Q: What does ML-r2SCAN give for As2LaPtSr (P4/nmm)?
A: The r.m.s. Fermi speed is 5.87 ×10⁵ m/s.

Task: estimate the ML-r2SCAN result for TiPdP (Cmcm).
Answer: r.m.s. Fermi speed 3.11 ×10⁵ m/s